# Machine-learning estimates for real and hypothetical materials (not first-principles results)

Formula; Space group; System; Theory; Remark; Result
rhombohedral Lu6MoO12; R-3, No. 148; Mo_{Lu} defect, in the growth environment that most promotes this defect; ML-r2SCAN with HSE06 band edges; further charges may be stable; midgap formation energy -1.87 eV
hexagonal W3Te2Se4; P-6m2, No. 187; Tc_{W} defect, in the growth environment that most promotes this defect; ML-r2SCAN+rVV10 with HSE06 band edges; further charges may be stable; midgap formation energy 0.49 eV
Ag3AsS4; Pmn21; interstitial Ni; an ML model of the study of a defect (r2SCAN, against HSE06's band edges, with one trapped carrier's self-interaction removed); further charges may be stable; E_f(defect) at EF = (EV + EC)/2 for the most favorable chemical potentials 1.36 eV
tetragonal Sr2GaVO6; I4/m, No. 87; Ga_{V} defect, in the growth environment that most promotes this defect; ML-r2SCAN with HSE06 band edges; further charges may be stable; midgap formation energy 0.94 eV
orthorhombic K2Se; Pnma, No. 62; In_{Se} defect; an ML model of the study of a defect (r2SCAN, against HSE06's band edges); further charges may be stable; E_f(defect) at EF = (EV + EC)/2 for the most favorable chemical potentials 1.41 eV
orthorhombic CsNbB2O6; Pmn21, No. 31; Rh_{B} defect, in the growth environment that most promotes this defect; ML-r2SCAN with HSE06 band edges; further charges may be stable; midgap formation energy 1.78 eV
trigonal BaSr2MgSi2O8; P-3m1, No. 164; Ru_{Ba} defect, in the growth environment that most promotes this defect; ML-r2SCAN with HSE06 band edges; further charges may be stable; midgap formation energy 2.80 eV
Ga4SnSb2Te; I-42m; interstitial Zn; an ML model of the study of a defect (r2SCAN+rVV10, against HSE06's band edges); further charges may be stable; E_f(defect) at EF = (EV + EC)/2 for the most favorable chemical potentials 1.97 eV
monoclinic LuTaO4; C2/c, No. 15; Ni_{i} defect, in the growth environment that most promotes this defect; ML-r2SCAN with HSE06 band edges; further charges may be stable; midgap formation energy 2.01 eV
tetragonal CuGa3As2Te2; P-4m2, No. 115; P_{Ga} defect, in the growth environment that most promotes this defect; ML-r2SCAN+rVV10 with HSE06 band edges; further charges may be stable; midgap formation energy 1.82 eV
hexagonal LiSr2CuP2; P-6m2, No. 187; P_{Cu} defect, in the growth environment that most promotes this defect; ML-r2SCAN+rVV10 with HSE06 band edges; further charges may be stable; midgap formation energy 1.62 eV
Li4Sr2MgSi2N6; C2/m; Mg vacancy, in the growth that favours it most; ML-r2SCAN with HSE06 band edges; further charges may be stable; midgap formation energy 1.89 eV
hexagonal CsCeTeS; P-6m2, No. 187; Cs_{Te} defect, in the growth environment that most promotes this defect; ML-r2SCAN with HSE06 band edges; further charges may be stable; midgap formation energy 2.15 eV
monoclinic Ba2TiTe4; P21/m, No. 11; V_{Ti} defect, in the growth environment that most promotes this defect; ML-r2SCAN+rVV10 with HSE06 band edges; further charges may be stable; midgap formation energy 1.30 eV
cubic Ba2GaTaO6; Fm-3m, No. 225; H_{i} defect, in the growth environment that most promotes this defect; ML-r2SCAN with HSE06 band edges; further charges may be stable; midgap formation energy 1.54 eV
c-BN; -; C_{N} defect, in the growth environment that most promotes this defect; ML-r2SCAN with HSE06 band edges; further charges may be stable; midgap formation energy 0.67 eV
tetragonal ordered Zn0.25Hg0.75S; P-421m, No. 113; S_{Hg} defect, in the growth environment that most promotes this defect; ML-r2SCAN+rVV10 with HSE06 band edges; further charges may be stable; midgap formation energy 1.48 eV
Mg2CdPdSe4; I-42m; F on Se's site, in the growth that favours it most; ML-r2SCAN+rVV10 with HSE06 band edges; further charges may be stable; midgap formation energy 1.70 eV
cubic Cs2PoI6; Fm-3m, No. 225; Te_{I} defect, in the growth environment that most promotes this defect; ML-r2SCAN+rVV10 with HSE06 band edges; further charges may be stable; midgap formation energy 1.19 eV
monoclinic CoPtO3; C2, No. 5; H_{i} defect; an ML model of the study of a defect (r2SCAN, against HSE06's band edges); further charges may be stable; E_f(defect) at EF = (EV + EC)/2 for the most favorable chemical potentials 1.08 eV
ZnIn2SnP4; I-4; Zn on Sn's site, in the growth that favours it most; ML-r2SCAN with HSE06 band edges; further charges may be stable; midgap formation energy 0.77 eV
orthorhombic BiGaO3; Cmc21, No. 36; Rh_{Ga} defect; an ML model of the study of a defect (r2SCAN, against HSE06's band edges); further charges may be stable; E_f(defect) at EF = (EV + EC)/2 for the most favorable chemical potentials 0.69 eV
tetragonal Cd3SiO5; P4/nmm, No. 129; Al_{Si} defect, in the growth environment that most promotes this defect; ML-r2SCAN with HSE06 band edges; further charges may be stable; midgap formation energy 1.36 eV
monoclinic TlInP2S6; Pc, No. 7; V_{In} defect, in the growth environment that most promotes this defect; ML-r2SCAN+rVV10 with HSE06 band edges; further charges may be stable; midgap formation energy 0.81 eV